1. rock salt-structured magnesium oxide (110) with a nickel(001) overlayer: ML-r2SCAN+rVV10 with HSE06 band edges n-type Schottky barrier 3.1 eV
2. Os(0001) on YOF(0001) (rhombohedral oxyfluoride structure): ML-r2SCAN+rVV10 with HSE06 band edges n-type Schottky barrier 3.4 eV
3. Rh(111) on CeO2(111) (fluorite structure): ML-r2SCAN+rVV10 with HSE06 band edges n-type Schottky barrier 0.9 eV
4. Nb(110) on CaMoO4(001) (scheelite structure): ML-r2SCAN+rVV10 with HSE06 band edges n-type Schottky barrier 0.6 eV
5. rock salt-structured lithium fluoride (001) with a strontium(111) overlayer: ML-r2SCAN+rVV10 with HSE06 band edges n-type Schottky barrier 4.2 eV
6. Ca-terminated orthorhombic perovskite-structured calcium zirconate (010) with a cobalt(0001) overlayer: ML-r2SCAN+rVV10 with HSE06 band edges n-type Schottky barrier 1.9 eV
7. Pd(001) on Li3PO4(010) (lithiophosphate structure): ML-r2SCAN+rVV10 with HSE06 band edges n-type Schottky barrier 4.7 eV
8. scheelite-structured calcium molybdate (112) with a gold(111) overlayer: ML-r2SCAN+rVV10 with HSE06 band edges n-type Schottky barrier 1.4 eV
9. Rh(001) on Sr-ended SrSnO3(010) (orthorhombic perovskite structure): ML-r2SCAN+rVV10 with HSE06 band edges n-type Schottky barrier 0.6 eV
10. rhombohedral perovskite-structured lanthanum aluminate (10−10) with a bismuth(0001) overlayer: ML-r2SCAN+rVV10 with HSE06 band edges n-type Schottky barrier 2.0 eV
11. rock salt-structured sodium chloride (110) with an osmium(0001) overlayer: ML-r2SCAN+rVV10 with HSE06 band edges n-type Schottky barrier 2.8 eV
12. fluorite-structured strontium fluoride (111) with a rhenium(0001) overlayer: ML-r2SCAN+rVV10 with HSE06 band edges n-type Schottky barrier 3.4 eV
13. wurtzite-structured zinc oxide (11−20) with a rhenium(0001) overlayer: ML-r2SCAN+rVV10 with HSE06 band edges n-type Schottky barrier 0.0 eV
14. Os(0001) on MgGa2O4(001) (spinel structure): ML-r2SCAN+rVV10 with HSE06 band edges n-type Schottky barrier 1.8 eV
15. Ca-terminated orthorhombic perovskite-structured calcium stannate (010) with an iridium(111) overlayer: ML-r2SCAN+rVV10 with HSE06 band edges n-type Schottky barrier 1.0 eV
16. hafnium oxide (001) (tetragonal zirconia type) with a cerium(001) overlayer: ML-r2SCAN+rVV10 with HSE06 band edges n-type Schottky barrier 1.3 eV